MnPdPt2O6 (Cmmm) by ML-r2SCAN+U -> hole eff. mass 1.4 m_0
LiBe2BO4 (C2/m) by ML-r²SCAN -> hole eff. mass 2.6 m_0
monoclinic WCdMg₂O₆ (P2₁/c, No. 14) by ML-r2SCAN+U -> hole eff. mass 3 m_0
orthorhombic SiAg₈Se₃S₃ (Pmn2₁, No. 31) by ML-r²SCAN -> hole eff. mass 1.3 m_0
Sr7H12I2 (P-6) by ML-r²SCAN -> hole eff. mass 4 m_0
cubic SnCs₂Cl₆ (Fm3̄m, No. 225) by ML-r2SCAN+rVV10 -> hole eff. mass 2.6 m_0
monoclinic HgCa₂Sb₂ (P2₁/c, No. 14) by ML-r²SCAN -> hole eff. mass 0.4 m_0
monoclinic RaMo₃O₁₃P₃ (P2₁/m, No. 11) by ML-r2SCAN+U -> hole eff. mass 6 m_0
triclinic C₂₆H₃₆N₂O₂ (P1̄, No. 2) by ML-r2SCAN+rVV10 -> hole eff. mass 10 m_0
layered perovskite Nb₂Sr₂O₇ (Cmc2₁, No. 36) by ML-r²SCAN -> hole eff. mass 4 m_0
Ra4TeSe3 (I4/mmm) by ML-r2SCAN+rVV10 -> hole eff. mass 0.8 m_0
cubic N₂H₂₀B₁₂ (Fm3̄, No. 202) by ML-r2SCAN+rVV10 -> hole eff. mass 12 m_0
Al3Cu2Hg3PS7 (P-4), carriers: both by ML-HSE06 with spin-orbit coupling where it matters, averaged at 300 K, over all directions -> average hole effective mass (HSE06) 1.4 m_0
monoclinic FeSeS (P2₁/c, No. 14) by ML-r²SCAN -> hole eff. mass 1.5 m_0
monoclinic C₁₃H₉BrF₅N (Pc, No. 7) by ML-r2SCAN+rVV10 -> hole eff. mass 9 m_0
monoclinic SF₇B (P2₁/m, No. 11) by ML-r2SCAN+rVV10 -> hole eff. mass 15 m_0